Estimated by a model fitted to DFT

β-silicon carbide, O-on-Si substitution adjacent to an Au-on-Si substitution (OSi–AuSi)
functional: ML-predicted HSE06
complex binding energy (isolated defects minus complex) for Au$_{Si}^{0}$ + O$_{Si}^{2+}$ → (Au$_{Si}$–O$_{Si}$)$^{2+}$: 0.93 eV

ferroelectric orthorhombic hafnium dioxide, La-on-Hf substitution adjacent to an I-on-O substitution (LaHf–IO)
functional: ML-predicted HSE06
complex binding energy (isolated defects minus complex) for neutral defects: 5.14 eV

wurtzite aluminum nitride (No. 186), Fe interstitial adjacent to a Si-on-N substitution (Fe$_{i}$–Si$_{N}$)
functional: surrogate HSE06
complex binding energy (isolated defects minus complex) for Si$_{N}^{+}$ + Fe$_{i}^{2+}$ → (Si$_{N}$–Fe$_{i}$)$^{3+}$: 0.62 eV

alpha-aluminium oxide (No. 167), Fe interstitial adjacent to a Mg-on-Al substitution (Fe$_{i}$–Mg$_{Al}$)
functional: ML-HSE06
complex binding energy (isolated defects minus complex) for Mg$_{Al}^{-}$ + Fe$_{i}^{2+}$ → (Mg$_{Al}$–Fe$_{i}$)$^{+}$: 1.18 eV